# Predictions of a model fitted to DFT for real and hypothetical materials (not simulated directly)

ML-r2SCAN predicts that trigonal Li2Co6IrH9 (space group P-31m) has an electron-phonon resistivity at 300 K of 22.5 μΩ-cm. ML-r²SCAN with HSE06 band edges predicts that a Sn atom occupying a Sb lattice site (Sn_Sb) in triclinic RbSbBrF3 (space group P-1) (in the growth that favours it most) (remark: further charges may be stable) has a formation energy with the Fermi level at midgap of 0.60 eV. ML-r²SCAN+rVV10 with HSE06 band edges predicts that P-3m1 CaI2(0001) on Pnma SrCaSi(001) has a valence band offset of the film with respect to the substrate of -3.74 eV. ML-r²SCAN+U predicts that monoclinic Sn6SiO8 (space group P21) has an estimated E_gap of 1.86 eV. ML-r2SCAN predicts that the (101) surface of SrPtO2 (space group P-4m2) has a surface energy γ of 0.97 J/m². ML-r2SCAN gives orthorhombic V2RhPt9 (space group Pmmm) an electron-phonon resistivity at 300 K of 29.5 μΩ-cm. ML-r²SCANh predicts that trigonal Ga2AlP3 (space group P3m1) has a high-frequency relative permittivity of 8.3. ML-r²SCAN+rVV10 predicts that a-Y0.8Zn0.2O1.4 (remark: a learned potential made the glass) has a formation energy relative to the pure elements of -3.42 eV atom⁻¹. ML-r²SCAN+rVV10 with HSE06 band edges gives a vacancy on the Te sublattice (V_Te) in monoclinic Mg2CdTeSe2 (space group Cc) (remark: further charges may be stable) a charge-state transition level (−1/0) referenced to the VBM of 2.56 eV. ML-r²SCAN, quasi-harmonic to first order gives Pb2NiF6 (space group I4/mmm) a r²SCAN orientation-averaged coefficient of linear thermal expansion at 300 K of 22.9 ppm/°C. ML-r2SCAN gives Na2LaAlS4 (space group P1) an ε∞ (r2SCAN) of 4.49. ML-r2SCAN gives Li3Al2In3Si3As2 (space group P4) a formation enthalpy of -0.28 eV atom⁻¹. ML-r2SCAN gives orthorhombic CaMg4Ga4 (space group Pnma) a plasma frequency ωp of 3.49 eV. ML-r2SCAN predicts that amorphous Ga40Ag35Al25 oxide (remark: a learned potential made the glass) has a DC dielectric constant of 11.8. ML-r²SCAN+rVV10 predicts that a-Al0.55Si0.45O1.72 (remark: a learned potential made the glass) has a volumetric mass density of 2.66 g/cm3. ML-r2SCAN gives monoclinic Ba24Cr7SeO48 (space group Cm) a formation enthalpy of -2.57 eV atom⁻¹.